A fitted model's guesses for real and hypothetical materials (not first-principles results).

When the Zr-Au-Al compound Zr2Au3Al (space group Fmmm, #69) is calculated with ML-r²SCAN, the plasma energy is 4.41 eV.
We ran ML-r²SCAN on Ta3ZrPt12 (space group P4/mmm) and found that its plasma energy is 2.93 eV.
When Ca6IrPt2N (space group P21/c) is calculated with ML-r²SCAN, the plasma energy is 2.08 eV.
When the Ca-Mg-Nb compound CaMg3Nb5 (space group I4mm, #107) is calculated with ML-r²SCAN, the plasma energy is 3.43 eV.
When Y3NiPt2Zn3 (space group P-62m) is calculated with ML-r²SCAN, the plasma energy is 3.98 eV.
We ran ML-r²SCAN on the Rh-Pt compound Rh5Pt2 (space group I4/mmm, #139) and found that its plasma energy is 7.89 eV.
When Sc3NiRhIrAu3 (space group P3m1) is calculated with ML-r²SCAN, the plasma energy is 3.40 eV.
We ran ML-r²SCAN on the tungsten indium germanide W4InGe7 (space group I-4m2, #119) and found that its plasma energy is 2.40 eV.
When the Sc-Hf-Cu-Ag compound ScHfCuAg3 (space group R3m, #160) is calculated with ML-r2SCAN, from the Fermi surface, the ⟨ω_p⟩ is 3.75 eV.
When Ga3Ge2As2 (space group P1, #1) is calculated with ML-r²SCAN, the plasma energy is 3.03 eV.
We ran ML-r²SCAN on the V-Mo compound V5Mo11 (space group Pm, #6) and found that its plasma energy is 6.51 eV.
When Tb2Cr12Ga3B6Ru (space group Pbam, #55) is calculated with ML-r²SCAN, the plasma energy is 1.60 eV.
We ran ML-r²SCAN on the lanthanum zinc silicide La5ZnSi2 (space group I4/mcm, #140) and found that its plasma energy is 1.84 eV.
When the Ti-Zn compound Ti5Zn (space group Ama2, #40) is calculated with ML-r²SCAN, the plasma energy is 2.06 eV.
When the Mn-Rh-Ag compound MnRh6Ag (space group P4/mmm, #123) is calculated with ML-r²SCAN, the plasma energy is 4.33 eV.
When V6Zn9Fe3SiRh4 (space group P-6m2, #187) is calculated with ML-r²SCAN, the plasma energy is 2.05 eV.
We ran ML-r²SCAN on the La-Rh-Ir-Ga compound La2RhIr3Ga4 (space group P-4m2, #115) and found that its plasma energy is 3.71 eV.
When the yttrium nitride Y2N (space group R-3m, #166) is calculated with ML-r²SCAN, the plasma energy is 2.84 eV.
We ran ML-r²SCAN on the Mg-Ta-Ru compound MgTa3Ru4 (space group Pmmm, #47) and found that its plasma energy is 3.52 eV.
When the manganese ruthenium iridium germanide MnRuIrGe (space group F-43m, #216) is calculated with ML-r²SCAN, the plasma energy is 3.67 eV.
We ran ML-r²SCAN on the lanthanum zinc silicide La3ZnSi3 (space group Imm2, #44) and found that its plasma energy is 2.28 eV.
We ran ML-r²SCAN on the calcium gold oxide Ca8Au2O3 (space group C2/m, #12) and found that its plasma energy is 2.40 eV.
When the barium magnesium indium germanide Ba2MgIn3Ge4 (space group P-4m2, #115) is calculated with ML-r²SCAN, the plasma energy is 4.59 eV.
When Zr3RhPt2In2Al (space group Amm2, #38) is calculated with ML-r²SCAN, the plasma energy is 2.98 eV.